Estimates, from a fitted model

For each compound: ML-estimated a lattice parameter [Å]; ML-estimated bulk modulus [GPa]
Co4Nb3Si6 (P42/mbc) = 7.3 207
YbSn2Pt2 (I4/mmm) = 4.49 116
SnHgF6 (R-3) = 5.42 18.8
K2NaWF6 (Fm-3m) = 8.5 45.9
Li0.5Mg5.5 (P63/mmc) = 7.2 33.5
KMnFeF6 (P321) = 8.4 45.9
Bi4O5 (P42/nmc) = 8.5 49.4
Mo2.97V0.03Sb7 (Im-3m) = 9.8 114
LaNi9Ge4 (I4/mcm) = 7.5 151
Ba0.4La0.6P6 (Pm-3m) = 10.1 35.8
Ge3V2O8 (R3c) = 6.6 112
Ba2Pt3Al (P63/mmc) = 6.5 84
LiTbTe2 (R-3m) = 4.33 33.6
MgTi4CoFeNiO12 (R-3) = 5.51 180
Rb3Sb1.9Bi0.1Cl9 (P-3m1) = 8.0 14.6
KFe(CN)4 (P-43m) = 7.9 24.8
Sr3DyIrO6 (R-3c) = 9.6 128
CoFeAs (P4/nmm) = 4.43 135
Ti4BN3 (Pm-3m) = 3.98 261
Li5DyMo4O16 (I4_1/a) = 11.3 54
La2Ir2O7 (Fd-3m) = 10.5 183
Zr5Ga2.25Sn0.75 (P63/mcm) = 8.5 106
CsGdF6 (R-3) = 7.2 21.7
TbMgAsS (P4/nmm) = 4.19 68
Zr1.8Nb0.2Al0.5Sn0.5C (P63/mmc) = 3.41 138
GaSn3Ni0.3I1.7 (P63/mmc) = 8.9 30.2
LaMoN3 (R3c) = 5.93 158
CaNi2Sb1.72P0.28 (I4/mmm) = 4.38 85
Cs3TeH (Pm-3m) = 5.51 11.8
Rb2.832Ga0.952Pd0.1728Au0.0432 (Pm-3m) = 9.9 7.7
K0.7Na1.3MgC2O6 (R-3m) = 5.32 60
Ce0.95Pr0.05Zn0.8Sb2 (P4/nmm) = 5.13 65